{"formula": "solid solution of oxygen in rhodium at a temperature of 750 K", "xc": "ML-r²SCAN", "Gibbs energy of GB segregation [eV]": -1.14}
{"formula": "solid solution of phosphorus in molybdenum at a temperature of 750 K", "xc": "ML-r²SCAN", "Gibbs energy of GB segregation [eV]": -1.78}
{"formula": "solid solution of tungsten in aluminum at a temperature of 800 K", "xc": "ML-r²SCAN", "Gibbs energy of GB segregation [eV]": -0.35}
{"formula": "solid solution of lanthanum in aluminum at a temperature of 650 K", "xc": "ML-r²SCAN", "Gibbs energy of GB segregation [eV]": -1.80}
{"formula": "solid solution of gallium in ruthenium at a temperature of 550 K", "xc": "ML-r²SCAN", "Gibbs energy of GB segregation [eV]": -0.53}
{"formula": "Re in Ni at 900 K", "xc": "ML-r²SCAN", "Gibbs energy of GB segregation [eV]": -0.16}
{"formula": "solid solution of calcium in tantalum at a temperature of 500 K", "xc": "ML-r²SCAN", "Gibbs energy of GB segregation [eV]": -1.19}
{"formula": "solid solution of indium in copper at a temperature of 500 K", "xc": "ML-r²SCAN", "Gibbs energy of GB segregation [eV]": -0.56}
{"formula": "H in Cu at 500 K", "xc": "ML-r²SCAN", "Gibbs energy of GB segregation [eV]": -0.22}
{"formula": "solid solution of bromine in ruthenium at a temperature of 900 K", "xc": "ML-r²SCAN", "Gibbs energy of GB segregation [eV]": -1.53}
{"formula": "solid solution of beryllium in tantalum at a temperature of 600 K", "xc": "ML-r²SCAN", "Gibbs energy of GB segregation [eV]": -1.79}
{"formula": "Sr in Pt at 450 K", "xc": "ML-r²SCAN", "Gibbs energy of GB segregation [eV]": -1.55}
{"formula": "solid solution of hydrogen in copper at a temperature of 800 K", "xc": "ML-r²SCAN", "Gibbs energy of GB segregation [eV]": -0.20}
{"formula": "Ga in Al at 800 K", "xc": "ML-r²SCAN", "Gibbs energy of GB segregation [eV]": -0.24}
{"formula": "solid solution of barium in tantalum at a temperature of 900 K", "xc": "ML-r²SCAN", "Gibbs energy of GB segregation [eV]": -1.66}
{"formula": "solid solution of oxygen in aluminum at a temperature of 550 K", "xc": "ML-r²SCAN", "Gibbs energy of GB segregation [eV]": -0.33}
{"formula": "S in hcp Co at 550 K", "xc": "ML-r²SCAN", "Gibbs energy of GB segregation [eV]": -0.97}
{"formula": "solid solution of lanthanum in aluminum at a temperature of 500 K", "xc": "ML-r²SCAN", "Gibbs energy of GB segregation [eV]": -1.82}
{"formula": "solid solution of manganese in tungsten at a temperature of 650 K", "xc": "ML-r²SCAN", "Gibbs energy of GB segregation [eV]": -0.65}
{"formula": "solid solution of iodine in molybdenum at a temperature of 400 K", "xc": "ML-r²SCAN", "Gibbs energy of GB segregation [eV]": -1.78}
{"formula": "Br in Cu at 850 K", "xc": "ML-r²SCAN", "Gibbs energy of GB segregation [eV]": -1.10}
{"formula": "solid solution of lanthanum in cobalt at a temperature of 600 K", "xc": "ML-r²SCAN", "Gibbs energy of GB segregation [eV]": -1.98}
{"formula": "Cl in Ag at 600 K", "xc": "ML-r²SCAN", "Gibbs energy of GB segregation [eV]": -0.49}
{"formula": "solid solution of platinum in titanium at a temperature of 700 K", "xc": "ML-r²SCAN", "Gibbs energy of GB segregation [eV]": -0.42}
{"formula": "solid solution of iron in molybdenum at a temperature of 700 K", "xc": "ML-r²SCAN", "Gibbs energy of GB segregation [eV]": -0.62}
{"formula": "solid solution of cadmium in molybdenum at a temperature of 750 K", "xc": "ML-r²SCAN", "Gibbs energy of GB segregation [eV]": -0.98}
{"formula": "solid solution of carbon in iridium at a temperature of 500 K", "xc": "ML-r²SCAN", "Gibbs energy of GB segregation [eV]": -1.23}
{"formula": "solid solution of manganese in silver at a temperature of 650 K", "xc": "ML-r²SCAN", "Gibbs energy of GB segregation [eV]": -0.01}
{"formula": "solid solution of beryllium in aluminum at a temperature of 600 K", "xc": "ML-r²SCAN", "Gibbs energy of GB segregation [eV]": -0.38}
{"formula": "solid solution of hafnium in platinum at a temperature of 500 K", "xc": "ML-r²SCAN", "Gibbs energy of GB segregation [eV]": -0.07}
{"formula": "solid solution of iodine in gold at a temperature of 400 K", "xc": "ML-r²SCAN", "Gibbs energy of GB segregation [eV]": -0.77}
{"formula": "solid solution of potassium in molybdenum at a temperature of 650 K", "xc": "ML-r²SCAN", "Gibbs energy of GB segregation [eV]": -2.27}